Properties predicted by machine learning for possibly hypothetical materials (not simulated directly):

We ran ML-r2SCAN+U+rVV10 shifted to the HSE06 gap on CaCl6KMn [C2/c] and found that its α_dir(589 nm) is 0.1 per μm.

When BrClSSr2 [C2221] is calculated with ML-r2SCAN+rVV10 shifted to the HSE06 gap, the α_dir(589 nm) is 0.0 per μm.

We ran ML-r2SCAN shifted to the HSE06 gap on Sr3Ca2Pb5N10 [Cmm2] and found that its α_dir(589 nm) is 9.3 per μm.

When RaSn4Te5 [Immm] is calculated with ML-r2SCAN+rVV10 shifted to the HSE06 gap, the α_dir(589 nm) is 80.9 per μm.

We ran ML-r2SCAN+rVV10 shifted to the HSE06 gap on InLa5Se8 [I-4] and found that its α_dir(589 nm) is 3.2 per μm.

When AgK2LiSe2 [Ibam] is calculated with ML-r2SCAN shifted to the HSE06 gap, the α_dir(589 nm) is 0.0 per μm.

When C16H12FIO2Se [P-1] is calculated with ML-r2SCAN+rVV10 shifted to the HSE06 gap, the α_dir(589 nm) is 0.0 per μm.

We ran ML-r2SCAN shifted to the HSE06 gap on Ba2O10Zr3 [P-1] and found that its α_dir(589 nm) is 0.0 per μm.

We ran ML-r2SCAN shifted to the HSE06 gap with spin–orbit coupling on Li2BiInBr6 [R3] and found that its α_dir(589 nm) is 0.4 per μm.

We ran ML-r2SCAN+rVV10 shifted to the HSE06 gap on Ag2In2Te3S [C2] and found that its α_dir(589 nm) is 8.4 per μm.

We ran ML-r2SCAN shifted to the HSE06 gap on Ca2Cd2Cl8CuF2 [P-1] and found that its α_dir(589 nm) is 0.0 per μm.

When Lu6CuSiAsSe13 [C2/c] is calculated with ML-r2SCAN+rVV10 shifted to the HSE06 gap, the α_dir(589 nm) is 1.8 per μm.

We ran ML-r2SCAN+U+rVV10 shifted to the HSE06 gap on Br4Cl2Ga6I18Zn3 [C2/m] and found that its α_dir(589 nm) is 0.0 per μm.

When Cs2Ga9Rb [I-4m2] is calculated with ML-r2SCAN+rVV10 shifted to the HSE06 gap, the α_dir(589 nm) is 62.4 per μm.

When CaCs3Ge2I9 [P-3m1] is calculated with ML-r2SCAN+rVV10 shifted to the HSE06 gap, the α_dir(589 nm) is 0.0 per μm.

When HfO4 [C2/c] is calculated with ML-r2SCAN+rVV10 shifted to the HSE06 gap, the α_dir(589 nm) is 0.0 per μm.

We ran ML-r2SCAN+U+rVV10 shifted to the HSE06 gap on Br6C4NiO6 [Cc] and found that its α_dir(589 nm) is 0.0 per μm.

We ran ML-r2SCAN+rVV10 shifted to the HSE06 gap on H17C6Se3N2O6 [P-1] and found that its α_dir(589 nm) is 0.0 per μm.

When Cl7Ga2In [Pna21] is calculated with ML-r2SCAN+rVV10 shifted to the HSE06 gap, the α_dir(589 nm) is 0.0 per μm.

When Cl9H2HfNpRb [Pm] is calculated with ML-r2SCAN+rVV10 shifted to the HSE06 gap, the α_dir(589 nm) is 0.0 per μm.

When H2HfS2Se3Si2 [R3m] is calculated with ML-r2SCAN shifted to the HSE06 gap, the α_dir(589 nm) is 0.0 per μm.

When Tl3Sb3As2Se12 [P3m1] is calculated with ML-r2SCAN+rVV10 shifted to the HSE06 gap, the α_dir(589 nm) is 33.8 per μm.

When CsF6MgMo [P-31c] is calculated with ML-r2SCAN+U shifted to the HSE06 gap, the α_dir(589 nm) is 0.0 per μm.

When Cl2IK [R-3m] is calculated with ML-r2SCAN shifted to the HSE06 gap, the α_dir(589 nm) is 0.0 per μm.